{"formula": "VFe₂Ir", "sg": "Cmcm", "xc": "ML-r2SCAN meta-GGA", "plasma energy [eV]": 3.63}
{"formula": "Bi₂O₂Te(103) deposited on CuPN₂(100), lattice match 3", "xc": "ML-r2SCAN+rVV10 with HSE06 band edges", "valence-band offset (Bi₂O₂Te minus CuPN₂) [eV]": 0.71}
{"formula": "a-Al₂O₃ with a HfSi₃ metal gate", "xc": "ML-r2SCAN meta-GGA", "remark": "a learned potential made the glass; this method failed a lab check", "Φ_m,eff [eV]": 4.10}
{"formula": "Cd(0001) on Mo2N(100) (anti-anatase structure)", "xc": "ML-r2SCAN+rVV10", "remark": "this method failed a lab check", "separation work [J/m²]": 1.88}
{"formula": "Hf7Sn8SiO32", "sg": "Fmmm", "xc": "ML-r2SCAN meta-GGA", "formation energy from the elements [eV per atom]": -2.72}
{"formula": "La₂NdLuO₂", "sg": "P2₁/c", "case": "(102) face", "xc": "ML-r2SCAN meta-GGA", "surface energy σ [J/m²]": 0.85}
{"formula": "Cd₇HgSi₈As₄P₁₂", "sg": "P1", "case": "carriers: electrons", "xc": "ML-HSE06 with spin-orbit coupling where it matters, over all directions", "electron effective mass [m₀]": 0.34}
{"formula": "rocksaline MgMoN₂", "case": "Te replacing Mg (TeMg)", "xc": "ML-r2SCAN with HSE06 band edges", "remark": "further charges may be stable", "trap level E_t − E_v (+1/0) [eV]": 0.95}
{"formula": "SrFe(PO₄)H₂", "sg": "P2₁/c", "xc": "ML-HSE06 hybrid DFT", "estimated E_g [eV]": 3.25}
{"formula": "Ba₂SnSe₂S₂", "sg": "P2₁/m", "case": "(101) face", "xc": "ML-r2SCAN+rVV10", "surface energy σ [J/m²]": 0.44}
{"formula": "ZrS₂ monolayer contacted by Td-WTe₂", "xc": "ML-r2SCAN+rVV10", "work of separation without relaxation [J/m²]": 0.27}
{"formula": "CaBeB2O5", "sg": "P21/c", "case": "Be migration by the interstitial mechanism, charge: 2, path: the easiest", "xc": "ML-r2SCAN on a learned potential's paths", "migration energy [eV]": 0.72}
{"formula": "RbCO", "sg": "I4/mmm", "xc": "ML-HSE06 hybrid DFT", "estimated E_g [eV]": 3.63}
{"formula": "Li₂AuZn", "sg": "F4̄3m", "case": "Au_Zn–Zn_Au double antisite, charge: 0", "xc": "ML-r2SCAN meta-GGA", "site-exchange energy for two neighboring atoms [eV]": 0.31}
{"formula": "SrIrGa₃", "sg": "I4mm", "xc": "ML-r2SCAN meta-GGA", "formation energy from the elements [eV per atom]": -0.56}
{"formula": "W₂O", "sg": "R3̄m", "xc": "ML-rev-vdW-DF2", "formation energy from the elements [eV per atom]": -0.73}
{"formula": "amorphous Ti50Zr26Nb24 oxide", "xc": "ML-r2SCAN with HSE06's shift", "remark": "a learned potential made the glass; this method failed a lab check", "estimated Tauc band gap [eV]": 4.13}
{"formula": "a-GeSbTeSe (atomic ratio Ge:Sb:Te:Se = 13:26:24:37)", "xc": "ML-r2SCAN with HSE06's shift", "remark": "a learned potential made the glass; this method failed a lab check", "estimated Tauc band gap [eV]": 1.04}
{"formula": "Cs₂AlGaTe₄", "sg": "P1̄", "xc": "ML-r2SCAN+rVV10", "elastic shear modulus [GPa]": 6.1}
{"formula": "AlTaO4", "sg": "C2/m", "case": "Sn on Ta's site", "xc": "ML-r2SCAN with HSE06 band edges", "remark": "further charges may be stable", "trap level E_t − E_v (0/-1) [eV]": 1.37}
{"formula": "CuAl₂O₄", "sg": "P4₁22", "case": "(001) face", "xc": "ML-RPBE", "E_ads(H) from RPBE [eV]": -1.10}
{"formula": "Tl5Zn3Cd2Sb5", "sg": "Cm", "xc": "ML-r2SCAN+rVV10", "elastic shear modulus [GPa]": 16.1}
{"formula": "LiMgScTeO₆", "sg": "P1", "xc": "ML-r2SCAN meta-GGA", "elastic shear modulus [GPa]": 69}
{"formula": "Ti6GeBi2", "sg": "P-62m", "case": "(10-10) surface", "xc": "ML-r2SCAN meta-GGA", "vacuum work function [eV]": 3.98}
{"formula": "TiSn₂O₄", "sg": "Pbam", "case": "vacant Sn site (VSn)", "xc": "ML-r2SCAN with HSE06 band edges", "remark": "further charges may be stable", "trap level E_t − E_v (+1/0) [eV]": 0.21}
{"formula": "FeHfP metallic glass (atomic ratio Fe:Hf:P = 76:9:15)", "xc": "ML-r2SCAN meta-GGA", "remark": "a learned potential made the glass", "ρ [g/cm^3]": 8.26}
{"formula": "thallium in nickel at 600 K", "xc": "ML-r2SCAN meta-GGA", "Gibbs energy of GB segregation [eV]": -0.98}
{"formula": "a-TiNbScC (atomic ratio Ti:Nb:Sc:C = 16:10:6:68)", "xc": "ML-r2SCAN meta-GGA", "remark": "a learned potential made the glass", "ρ [g/cm^3]": 5.06}
{"formula": "CoNiP metallic glass (atomic ratio Co:Ni:P = 84:5:11)", "xc": "ML-r2SCAN meta-GGA", "remark": "a learned potential made the glass", "ρ [g/cm^3]": 8.49}
{"formula": "In₃Sn₄Bi₆", "sg": "Immm", "case": "neutral vacant Sn site (VSn), Sn-rich regime", "xc": "ML-r2SCAN+rVV10", "E_form [eV]": 0.26}
{"formula": "Ca6SmTe2H11", "sg": "R3", "xc": "ML-r2SCAN meta-GGA", "remark": "without LO-TO splitting", "ω_max(Γ) [cm-1]": 1215}
{"formula": "full-Heusler Co₂FeGa", "xc": "ML-r2SCAN meta-GGA", "orientation-averaged linear expansion coefficient α(300 K) [ppm/K]": 10.4}